Values estimated by a neural network

Compound	Space group	Theory	low-frequency dielectric constant
Ca(IO₃)₂	C2/c	ML-r2SCANh	8